Formula & Method & Minimum atom–atom distance between film and substrate [angstrom] \\
\hline
tetragonal TaTe$_4$(100) on an orthorhombic GeSe(100) substrate & ML-r²SCAN+rVV10 & 3.28 \\
cubic ScSb(100) on a cubic NbRh$_3$(111) substrate & ML-r²SCAN+rVV10 & 2.59 \\
trigonal SrZn$_2$P$_2$(0001) on an orthorhombic Gd$_3$GaO$_6$(110) substrate & ML-r²SCAN+rVV10 & 1.98 \\
hexagonal Cr$_2$AlC(0001) on an orthorhombic Sr$_3$GeO(100) substrate & ML-r²SCAN+rVV10 & 2.59 \\